README: all listed values are machine-learned estimates of what the stated method would give and should not be cited as calculations or measurements. Some random noise has been added.

Estimated HSE06 puts the pair dissociation energy (energy needed to split the neutral pair into isolated neutral defects) for Ge with Na on a host lattice site sitting right next to Na at an interstitial site at 1.5 eV.
For reference, the estimated HSE06 pairwise binding energy for the W interstitial as a nearest neighbour of Te substituting for Si in Si (remark: all defects neutral) is 0.47 eV.
Evaluating the complex binding energy (sum of the two neutral formation energies minus that of the neutral pair) for the vanadium-on-Si substitution with the Sc_i defect as its nearest neighbour in SiGe (F-43m) with estimated HSE06 gives 1.7 eV.
The total binding energy obtained with estimated HSE06 for a vacant site bordered by two S and one B in substitutional positions in germanium (remark: all defects neutral) is about 4.5 eV.
Note that the estimated HSE06 pair binding energy (neutral charge states, negative if unbound) for the nearest-neighbour configuration of interstitial W and As on a host lattice site in silicon is 0.3 eV.
According to estimated HSE06, the binding energy (energy released when two neutral defects form a neutral pair) for a single Ni atom replacing Ge and an extra Ta atom between lattice sites in adjacent positions in the SiGe, ordered as zinc blende (the real alloy is random) lattice equals 2.2 eV.
In the case of Br on the Ge sublattice and Se on a host lattice site on neighbouring sites in germanium (remark: all defects neutral), the defect-defect binding energy from estimated HSE06 is 2.2 eV.
For Si (Fd-3m) containing an interstitial Cl atom attached to a complex of one vacancy and four Bi on adjoining lattice sites, estimated HSE06 gives the capture energy (drop in energy on adding one neutral interstitial to the neutral cluster) as 0.5 eV.
With exchange and correlation described by estimated HSE06, the interstitial trapping energy (energy before capture minus energy after, neutral charge states throughout) for one Zn atom in an interstitial position trapped by a vacancy decorated with three Se on adjacent substitutional sites in Si is 2.9 eV.
Applied to a single W interstitial held at the dopant-decorated vacancy Be3V in Ge, estimated HSE06 gives the interstitial trapping energy (energy before capture minus energy after, neutral charge states throughout) as 2.8 eV.
